Estimated by a model fitted to DFT

[ML-predicted r2SCAN+rVV10] C2/m NbSb2(20-1) on R-3c Cr2O3(01-12) (remark: this method failed a lab check: work of separation): work of separation W_sep = 1.09 J/m2
[ML-predicted r2SCAN+rVV10] P6/mmm TiB2(0001) on P63/mmc Ti3AlC2(0001): work of separation W_sep = 8.24 J/m2